Estimates for ideal, clean interfaces

hexagonal WC(101̄0) grown on cubic Rb₂PtCl₆(111) by ML-predicted r2SCAN+rVV10 (remark: this method failed a lab check: work of separation) → work of separation W_sep 0.3 J m⁻²
Fm-3m Yb(111) on Fm-3m NaI(100) by ML-predicted r2SCAN+rVV10 (remark: this method failed a lab check: work of separation) → work of separation W_sep 0.3 J m⁻²